Rough figures, taken from calculations and perturbed at random.

Note on orthorhombic GeS(100) deposited on tetragonal CdSnP₂(110): electron barrier from the substrate into the film with approximate r2SCAN+rVV10 with HSE06 band edges is about 0.95 eV.
Result for cubic PbTe(100) deposited on monoclinic Y₂SiO₅(101̄), approximate r2SCAN+rVV10 with HSE06 band edges level, electron barrier from the substrate into the film: -2.31 eV.
Applied to orthorhombic CsS(011) deposited on trigonal CaMg₂Sb₂(0001), approximate r2SCAN+rVV10 with HSE06 band edges gives the electron barrier from the substrate into the film as about 0.08 eV.
With exchange and correlation described by approximate r2SCAN+rVV10 with HSE06 band edges, the electron barrier from the substrate into the film for C2/m Ca3V2O8(100) on P3221 SiO2(10-10) is -1.88 eV.
For orthorhombic RuSb₂(110) deposited on cubic ScNiBi(110), the electron barrier from the substrate into the film at the approximate r2SCAN+rVV10 with HSE06 band edges level of theory is about -0.3 eV.
Question: For cubic CsAu(110) deposited on tetragonal Cu₂CdSiTe₄(001), what is the electron barrier from the substrate into the film in approximate r2SCAN+rVV10 with HSE06 band edges? Answer: -0.06 eV.
The approximate r2SCAN+rVV10 with HSE06 band edges functional places the electron barrier from the substrate into the film for cubic Ag₂O(110) deposited on cubic K₂PdCl₆(110) at about -0.2 eV.
Question: For tetragonal Cu₂ZnSiTe₄(001) deposited on zinc-blende AlSb(110), what is the electron barrier from the substrate into the film in approximate r2SCAN+rVV10 with HSE06 band edges? Answer: -0.71 eV.
Method: approximate r2SCAN+rVV10 with HSE06 band edges; property: electron barrier from the substrate into the film; structure: tetragonal SrS₂(112) deposited on tetragonal Bi₂O₂Se(103); value: 2.13 eV.
Using approximate r2SCAN+rVV10 with HSE06 band edges, we find that the electron barrier from the substrate into the film for cubic GaP(110) deposited on tetragonal BaSrTi₂O₆(100) [perovskite (110)] is about 0.1 eV.
In this work, the electron barrier from the substrate into the film for cubic CdS(100) deposited on cubic RuS₂(100) at the approximate r2SCAN+rVV10 with HSE06 band edges level is 0.0 eV.
